These calculated values have been blurred a little, so none is exact.

For a system consisting of migration of the N_S–V_S pair in bulk 2H-WS2 (No. 194, q=+1), the approximate DFT-r2SCAN migration energy barrier Em parallel to the (0 0 1) plane is about 3.42 eV.
Applied to migration of the Cu_Be–V_Be pair in wurtzite BeO (No. 186, q=-2, unpaired electrons: 1), approximate DFT-r2SCAN gives the migration energy barrier Em parallel to the (0 0 1) plane as 2.13 eV.
In approximate DFT-r2SCAN, the migration barrier for 3D diffusion associated with As migration by the interstitial mechanism in AlN (P63mc, wurtzite, charge -1) is 1.0 eV.
The predicted migration energy barrier Em parallel to the (0 0 1) plane for B hopping between interstitial positions in wurtzite ZnO (No. 186, q=+3), using approximate DFT-HSE06, is about 1.32 eV.
In approximate DFT-HSE06, the [0 1 0] migration barrier associated with Cu hopping between interstitial positions in orthorhombic YF3 (No. 62, q=+2, unpaired electrons: 1) is 1.55 eV.
Within approximate DFT-r2SCAN, the migration energy barrier Em parallel to the (1 0 0) plane for Al hopping between interstitial positions in monoclinic ZrO2 (No. 14, q=+3) comes to 2.19 eV.
Using approximate DFT-HSE06, we find that the migration barrier for 3D diffusion for migration of the Cl_O–V_O pair in rock-salt MgO (No. 225, q=+1) (remark: At the highest saddle the closed shell isn't the lowest electronic state) is 4.51 eV.
Entry for migration of the Sc_In–V_In pair in bixbyite In2O3 (No. 206, q=-3): approximate DFT-HSE06 migration barrier for 3D diffusion = about 2.1 eV.
Checked the approximate DFT-r2SCAN migration barrier for 3D diffusion for migration of the B_C–V_C pair in diamond-cubic C (No. 227, q=-2, unpaired electrons: 1) and got about 3.27 eV.
The approximate DFT-HSE06 number for the migration energy barrier Em parallel to the (0 0 1) plane of Cu hopping between interstitial positions in tetragonal SnO (No. 129, q=+1) is 0.60 eV.
Entry for migration of the Sn_Si–V_Si pair in 4H-SiC (No. 186, q=0, unpaired electrons: 2): approximate DFT-HSE06 migration energy barrier Em parallel to the (0 0 1) plane = 5.80 eV.
Method: approximate DFT-HSE06; property: migration barrier for 3D diffusion; structure: Ca migration by the interstitial mechanism in Cu2O (Pn-3m, cuprite, charge +2); value: about 0.49 eV.
